Rough figures, taken from calculations and perturbed at random

When a C_Si-B_Si pair in beta-Si₃N₄ is calculated with approximate DFT-HSE06, the ε(0/-1) − E_v is 2.15 eV.
We ran approximate DFT-HSE06 on an Oᵢ-Sn_In pair in InGaZnO₄ in P2/m (chemically ordered alloy) and found that its ε(+2/+1) − E_v is 0.32 eV.
We ran approximate DFT-HSE06 on a Vac_La-Al_La pair in hexagonal La₂O₃ in P-3m1 (remark: the host may rearrange around Al_La–v_La(0); Al_La–v_La can rearrange into a lower defect; the host may rearrange around v_La(0)) and found that its pairing energy ((Al_La-Vac_La)⁰ from Al_La⁰ + Vac_La⁰, positive = bound) is 0.15 eV.
We ran approximate DFT-HSE06 on a N_Si-B_Si pair in diamond cubic Si in Fd-3m and found that its pairing energy (neutral defects, positive = bound) is 0.65 eV.